Calculated results with some random noise added

approximate DFT-r2SCAN predicts that lanthanum hopping between interstitial positions in polar orthorhombic hafnium dioxide (No. 29) (3+ charge state) (remark: In r2SCAN a form with the displaced host atom further from the guest, or the host further rearranged, lies up to 0.3 eV below the lowest compact form; The r2SCAN search in 96 sites also met a path whose top is at only about 2.9 eV) has a barrier to migration in the [0 0 1] direction of 2.9 eV.